Estimates from a network trained on simulations for known or invented materials:

Within ML-r2SCAN, tetragonal Zr5Y4Zn (space group P4/mmm, No. 123) is found to have an estimated energy gap of 0.0 eV.
Im-3m Ta(110) on R-3m B6As(10-11) was studied in ML-r2SCAN+rVV10 with HSE06 band edges (remark: this method failed a lab check), where its n-type Schottky barrier equals 1.2 eV.
PtSi2O6 (space group C2/c) was studied in ML-r2SCAN, where its ΔHf equals -2.1 eV/atom.
rhombohedral K4GeI6 (space group R-3c, No. 167) was studied in ML-r2SCAN+rVV10, where its valence-band hole effective mass equals 3 m_0.
Within ML-r2SCAN, the (221) surface of Fe6GeAu (space group P4/mmm) is found to have a DFT-r2SCAN OOH adsorption energy of 2.7 eV.
Within ML-r2SCAN+rVV10, a-Ta0.7Ti0.18Nb0.12O2.41 (remark: a learned potential made the glass) is found to have a formation energy relative to the pure elements of -3.1 eV/atom.
Within ML-PBEsol, trigonal Y2Ti3Be2B8N2 (space group P-3m1, No. 164) is found to have a modulus of rigidity of 211 GPa.
orthorhombic Pr5Si3N9 (space group Cmce, No. 64) was studied in ML-r2SCAN and HSE06, where its static dielectric constant κ equals 28.
the interface of GaAsP (6.25% P) with In0.375Al0.375Ga0.25P on GaAs(001) was studied in ML-HSE06+SOC (remark: this method failed a lab check), where its valence band offset of GaAs0.9375P0.0625 with respect to In0.375Al0.375Ga0.25P equals 0.6 eV.
orthorhombic Au3Zn2 (space group Fdd2, No. 43) was studied in ML-r2SCAN, where its ΔHf equals -0.2 eV/atom.
Within ML-r2SCAN+rVV10, the dilute limit of P doping in rhombohedral Sb (space group R-3m, No. 166) is found to have a dissolution energy from the elemental solute of 0.4 eV.
a film of InBi on 3C-SiC(001) was studied in ML-r2SCAN with HSE06 band edges (remark: this method failed a lab check), where its n-type Schottky barrier equals 0.5 eV.